Predictions of a model fitted to DFT for real and hypothetical materials (not calculations).

Calculations on a film of MoTe$_2$(001) (P2$_1$/m) on LaScO$_3$(100) (Pnma) with ML-r2SCAN+rVV10 with HSE06 band edges (remark: this method failed a lab check) yield an n-type barrier height of 3.76 eV.
With ML-r2SCAN+rVV10 with HSE06 band edges, we obtain for a film of ScAs(100) (Fm-3m) on Cs$_2$O(0001) (R-3m) (remark: this method failed a lab check) an n-type barrier height of 1.79 eV.
With ML-r2SCAN+rVV10 with HSE06 band edges, we obtain for a film of LiZn(100) (Fd-3m) on Sr$_2$Ge(001) (Pnma) (remark: this method failed a lab check) an n-type barrier height of 0.40 eV.
With ML-r2SCAN+rVV10 with HSE06 band edges, we obtain for a film of LaTe(100) (Fm-3m) on BP(110) (F-43m) (remark: this method failed a lab check) an n-type barrier height of 1.23 eV.
Calculations on a film of HfIr$_3$(100) (Pm-3m) on AlGaN$_2$(010) (Pmc2$_1$) [wurtzite (10-10)] with ML-r2SCAN+rVV10 with HSE06 band edges (remark: this method failed a lab check) yield an n-type barrier height of 2.17 eV.
With ML-r2SCAN+rVV10 with HSE06 band edges, we obtain for a film of NbAu$_2$(10-11) (P6/mmm) on YF$_3$(010) (Pnma) (remark: this method failed a lab check) an n-type barrier height of 3.66 eV.
With ML-r2SCAN+rVV10 with HSE06 band edges, we obtain for a film of NiAl(110) (Pm-3m) on ZnS(110) (F-43m) (remark: this method failed a lab check) an n-type barrier height of 1.19 eV.
Calculations on Fm-3m Pt(100) on P42/nmc Zn3P2(001) with ML-r2SCAN+rVV10 with HSE06 band edges (remark: this method failed a lab check) yield an n-type barrier height of 0.81 eV.
With ML-r2SCAN+rVV10 with HSE06 band edges, we obtain for a film of PtAl(111) (P2$_1$3) on LaCuO$_2$(01-12) (R-3m) (remark: this method failed a lab check) an n-type barrier height of 1.45 eV.
Calculations on a film of Ta(111) (Im-3m) on Hf$_2$N$_2$S(0001) (P-3m1) with ML-r2SCAN+rVV10 with HSE06 band edges (remark: this method failed a lab check) yield an n-type barrier height of 0.00 eV.
Calculations on a film of HfTe$_5$(010) (Cmcm) on Bi$_2$SiO$_5$(100) (Cmc2$_1$) with ML-r2SCAN+rVV10 with HSE06 band edges (remark: this method failed a lab check) yield an n-type barrier height of 0.85 eV.
With ML-r2SCAN+rVV10 with HSE06 band edges, we obtain for I4/mmm WSi2(001) on P63/mmc InGaO3(10-10) (remark: this method failed a lab check) an n-type barrier height of 0.06 eV.